Calculated results with some random noise added

* monoclinic hafnium oxide (P2₁/c, No. 14), complex of sulfur substituting for oxygen and the oxygen self-interstitial (S_O–Oᵢ): approximate HSE06 (remark: S_O–O_i(+6) has rearranged away from the named sites; S_O–O_i(+6) may not be converged; the host may rearrange around S_O(+6); S_O(+6) may not be converged) E_b for S_O⁶⁺ + Oᵢ⁰ → (S_O–Oᵢ)⁶⁺ (positive means attraction) 3.48 eV